Estimates, from a fitted model

# ML-estimated band gap [eV]; ML-estimated formation enthalpy [eV/at.]; ML-estimated shear modulus [GPa]; ML-estimated static relative permittivity; ML-estimated thermal conductivity [W/mK]
Br2 La3 P1 Se5 is 2.2 -1.76 21 14.0 0.79
Na0.5Cs1.5S is 3.2 -1.29 7.8 8.9 0.62
Zn0.95Cd0.05O is 3.1 -1.77 42 8.6 17
F3 O6 Sm3 Te1 (space group P6_3/m) is 4.3 -3.32 54 15.2 1.8
La2 O13 S5 is 5.5 -2.09 18 8.8 1.9
SrSnB2Zn0.3O5.7 is 4.3 -2.59 42 10.3 2.4
KSb0.82Ta0.18O3 is 3.8 -2.05 43 13.0 2.5
La6 O13 P1 Rb3 (space group P2_12_12_1) is 5.1 -3.30 36 17.7 1.2
Mo2 O9 Sr1 W1 is 1.9 -2.32 33 13.0 2.0
Cl2 O6 Zn1 (space group P2_1) is 6.9 -0.43 13 5.9 1.6
Mn3V1.7Cu0.3O8 is 1.9 -2.21 40 11.5 2.8
Cd1 Ge1 Li2 Se4 is 2.2 -0.86 15 8.8 2.1
Li2Mn0.97Co0.03SiO4 is 5.0 -2.67 48 7.7 3.6
InSb0.52As0.48 is 0.12 -0.20 25 15.7 8
Br1 Mo1 Na3 O4 is 4.5 -2.09 17 6.0 1.6
Zn0.7Mn0.3Se is 2.9 -0.86 22 9.3 3.5
LiSbTe1.4S0.6 is 0.50 -0.58 13 39.3 0.8
Cs2Cd3I8 is 3.3 -1.04 5.4 7.9 0.33
Tl0.92K0.08AsP2Se6 is 1.9 -0.25 11 17.6 0.72
Ca2 Cu2 F8 O2 Sn1 is 3.7 -2.79 34 8.0 1.8
Cs2PdO2 is 1.8 -1.20 20 11.0 1.6
SnS0.31Se0.69 is 0.9 -0.48 20 31.4 1.1
As1.92Bi0.08O3 is 3.6 -1.34 17 10.0 1.6
Pb3 S6 Tm2 is 1.4 -1.31 30 53 1.0
PrCrO2.25S0.75 is 1.9 -2.80 76 18.9 3.3
LaMnO11PTa4 is 1.6 -2.95 80 34.2 2.0
Cl1 H7 Mo1 O10 is 4.1 -0.95 9 5.7 1.3
B2 In2 S3 Te3 is 1.7 -0.38 13 11.4 1.4
Ag1 B4 H3 O12 is 2.1 -1.35 12 4.37 4.0
CaSn0.8Zr0.2La2O6 is 4.5 -3.30 66 21.3 2.4
HgB2O4 is 4.1 -2.06 39 7.7 4.5
Rb2In3CuSe6 is 1.6 -0.88 13 9.7 0.74